{"formula": "tetragonal BeTe2Zn", "sg": "P-4m2, #115", "case": "point defect Li_Zn", "xc": "ML-DFT-HSE06", "remark": "further charges may be stable", "charge-state transition level (-/0) referenced to the VBM [eV]": 0.04}
{"formula": "monoclinic GaNSiSr2", "sg": "P21/m, #11", "case": "point defect C_N", "xc": "ML-DFT-HSE06", "remark": "further charges may be stable", "charge-state transition level (-/0) referenced to the VBM [eV]": 0.24}
{"formula": "tetragonal ordered Ga0.5Al0.5As", "sg": "P-4m2, #115", "case": "point defect Mg_Ga", "xc": "ML-r2SCAN with HSE06 band edges", "remark": "further charges may be stable", "charge-state transition level (-/0) referenced to the VBM [eV]": 0.02}
{"formula": "rhombohedral Bi3SbTe6", "sg": "R-3m, #166", "case": "point defect Zn_Te", "xc": "ML-r2SCAN+rVV10 with HSE06 band edges", "remark": "further charges may be stable", "charge-state transition level (-/0) referenced to the VBM [eV]": 0.48}
{"formula": "TiSn3O8", "sg": "Immm", "case": "Sb on Sn's site", "xc": "ML-DFT-HSE06", "remark": "further charges may be stable", "charge-state transition level (-/0) referenced to the VBM [eV]": 3.71}
{"formula": "monoclinic ClO4Sb", "sg": "P21/m, #11", "case": "point defect Sn_Sb", "xc": "ML-DD-RSH-CAM", "remark": "further charges may be stable", "charge-state transition level (-/0) referenced to the VBM [eV]": 2.77}
{"formula": "triclinic CdMg2O6S", "sg": "P-1, #2", "case": "point defect S_Cd", "xc": "ML-DFT-HSE06", "remark": "further charges may be stable", "charge-state transition level (-/0) referenced to the VBM [eV]": 4.40}
{"formula": "cubic Lu2Mn2O7", "sg": "Fd-3m, #227", "case": "point defect V_Mn", "xc": "ML-r2SCAN with HSE06 band edges", "remark": "further charges may be stable", "charge-state transition level (-/0) referenced to the VBM [eV]": 1.56}
{"formula": "rhombohedral Mg4O3Se", "sg": "R3m, #160", "case": "point defect Ga_Mg", "xc": "ML-DFT-HSE06", "remark": "further charges may be stable", "charge-state transition level (-/0) referenced to the VBM [eV]": 2.99}
{"formula": "AgPS", "sg": "Pnma", "case": "C on S's site", "xc": "ML-r2SCAN with HSE06 band edges", "remark": "further charges may be stable", "charge-state transition level (-/0) referenced to the VBM [eV]": 0.41}
{"formula": "orthorhombic Lu2O6W", "sg": "P212121, #19", "case": "point defect H_i", "xc": "ML-r2SCAN with HSE06 band edges", "remark": "further charges may be stable", "charge-state transition level (-/0) referenced to the VBM [eV]": 4.56}
{"formula": "cubic Ca2Ge", "case": "point defect Ni_Ge", "xc": "ML-r2SCAN with HSE06 band edges", "remark": "further charges may be stable", "charge-state transition level (-/0) referenced to the VBM [eV]": 0.65}